# Learned estimates of DFT results for possibly hypothetical materials

ML-r2SCAN+rVV10 run on Mo (110)/YAlO3 (100) interface (remark: this method failed a lab check) finished: interfacial cleavage energy = 1.82 J/m²
ML-r2SCAN+rVV10 run on Ir(111) on Ti-ended Ti2AlN(0001) (211 MAX structure) (remark: this method failed a lab check) finished: interfacial cleavage energy = 6.58 J/m²
ML-r2SCAN+rVV10 run on Ni (001)/Pt2Si (112) interface (remark: this method failed a lab check) finished: interfacial cleavage energy = 3.83 J/m²
ML-r2SCAN+rVV10 run on Li (110)/YF3 (111) interface (remark: this method failed a lab check) finished: interfacial cleavage energy = 0.80 J/m²
ML-r2SCAN+rVV10 run on Rh (111)/HfN (110) interface (remark: this method failed a lab check) finished: interfacial cleavage energy = 4.51 J/m²
ML-r2SCAN+rVV10 run on NiAl (110)/HfGeO4 (001) interface (remark: this method failed a lab check) finished: interfacial cleavage energy = 1.05 J/m²
ML-r2SCAN+rVV10 run on Sb (0001)/PtSi (210) interface (remark: this method failed a lab check) finished: interfacial cleavage energy = 0.99 J/m²
ML-r2SCAN+rVV10 run on K (110)/MgTiO3 (0001) interface (remark: this method failed a lab check) finished: interfacial cleavage energy = 0.90 J/m²
ML-r2SCAN+rVV10 run on Al3Sc (111)/WB (112) interface (remark: this method failed a lab check) finished: interfacial cleavage energy = 3.13 J/m²
ML-r2SCAN+rVV10 run on Rh (111)/La2SiO5 (100) interface (remark: this method failed a lab check) finished: interfacial cleavage energy = 1.21 J/m²
ML-r2SCAN+rVV10 run on Re (0001)/Ti5Si3 (10−10) interface (remark: this method failed a lab check) finished: interfacial cleavage energy = 4.72 J/m²
ML-r2SCAN+rVV10 run on Y(0001) on Si-ended CoSi(111) (FeSi structure) (remark: this method failed a lab check) finished: interfacial cleavage energy = 3.82 J/m²
ML-r2SCAN+rVV10 run on CoAl (110)/anatase-structured TiO2 (001) interface (remark: this method failed a lab check) finished: interfacial cleavage energy = 1.43 J/m²
ML-r2SCAN+rVV10 run on Os (0001)/Ti-ended Ti2AlC (0001) interface (remark: this method failed a lab check) finished: interfacial cleavage energy = 6.13 J/m²
ML-r2SCAN+rVV10 run on Ta(110) on YTaO4(010) (M′-fergusonite structure) (remark: this method failed a lab check) finished: interfacial cleavage energy = 1.72 J/m²
ML-r2SCAN+rVV10 run on Cu (111)/Li2SiO3 (100) interface (remark: this method failed a lab check) finished: interfacial cleavage energy = 0.50 J/m²